# A fitted model's guesses for known or invented materials (not calculations)

- Se3Ni5 (space group Cmmm, No. 65): ML-r²SCAN log-log slope of magnetic moment versus volume 5.52
- Mo2Ga3Zn intermetallic (space group Cmmm, No. 65): ML-r²SCAN reflectance (λ = 450 nm) 45.5 %